# Machine-learning estimates for materials that may not exist

Compound	Space group	System	Theory	Remark	Result
largely disordered Al3Pt on amorphous HfO2	-	-	ML-DFT (r2SCAN)	a learned potential made the glass	unrelaxed work of separation 2.45 J/m²
Pm-3m K3AuO(110) on Ia-3 Dy2O3(110)	-	-	ML-r2SCAN+rVV10 with HSE06 band edges	4f levels left out	valence offset (film less substrate) 1.47 eV
a-La0.8Sn0.2O1.37N0.15/ML WSe2 stack	-	-	ML-r2SCAN with hybrid band edges	a learned potential made the glass; this method failed a lab check	electron barrier 2.28 eV
Ca3ZnO4	Pmn2_1, no. 31	-	ML-DFT (r2SCAN)	-	mean electron effective mass 0.45 electron masses
GaAlSb2	I-42d, no. 122	-	ML-DFT (r2SCAN)	-	predicted band gap 1.11 eV
c-BN(110) deposited on Sr3As4(110)	-	-	ML-r2SCAN+rVV10 with HSE06 band edges	-	valence offset (film less substrate) -2.82 eV
Mg3TiO5	R-3m, no. 166	-	ML-DFT (r2SCAN)	without LO-TO splitting	highest zone-center phonon frequency 753 cm⁻¹
GaCoS3	Cc	-	ML-r2SCANh	-	electronic permittivity 7.31
RaPtO3	P63mc	(10-10) surface, from the bulk band edges	ML-DFT (r2SCAN)	-	ionization potential 3.82 eV
BaCu2O4	Fmmm, no. 69	-	ML-hybrid DFT (HSE06)	-	formation energy -1.25 eV per atom
CaMg6Hf(BO3)6(10-11) surface	R-3, no. 148	-	ML-DFT (r2SCAN)	-	ionization potential 6.25 eV
Sr7GeN6	Pbcn, no. 60	carbon on the nitrogen site	ML-hybrid DFT (HSE06)	further charges may be stable	transition level above valence band (0/-1) 1.43 eV